Task: estimate the ML-r2SCAN result for barium calcium tantalum boride (Ba3Ca7Ta42B14) (space group Pm).
Answer: bulk modulus B 82 GPa